Rough figures, taken from calculations and perturbed at random

Q: What does approximate HSE06 give for the Y-on-Hf substitution immediately neighbouring C at a site normally held by O in monoclinic HfO2 [P21/c]?
A: The neutral complex dissociation energy is 3.82 eV.